Machine-learning estimates, not calculations

1. I41/amd YSi2(103) on P-3m1 SrMg2Sb2(0001): ML-estimated r²SCAN+rVV10 (remark: this method failed a lab check: work of separation) interface separation energy 0.72 J/m²
2. C2/m Pt3Si(110) on Cmc21 Si2N2O(100): ML-estimated r²SCAN+rVV10 (remark: this method failed a lab check: work of separation) interface separation energy 2.58 J/m²
3. P63/mmc Be(0001) on Pm-3m TmTl(111): ML-estimated r²SCAN+rVV10 interface separation energy 2.2 J/m²
4. TmAu(100) covered by ZrSi2(021): ML-estimated r²SCAN+rVV10 interface separation energy 2.97 J/m²